ZnMgGe₃Te₅ [R3m, #160], temperature: 300 by ML-r2SCAN+rVV10 -> direction-averaged phonon thermal conductivity of the isotopically pure crystal at 300 K from the Boltzmann transport equation with r2SCAN 1.32 W m⁻¹ K⁻¹
Cs2Cd2Te3 [C2/c], at 300 K by ML-r2SCAN+rVV10 -> isotopically pure lattice thermal conductivity 0.39 W m⁻¹ K⁻¹